According to ML-DFT (r2SCAN), Y3Rh2Si4 in No. 12 has a C12 of 95 GPa. According to ML-r2SCAN+rVV10, ordered In0.5Al0.5Sn in No. 123 has an ε″ (interband, 3 eV) of 7.04.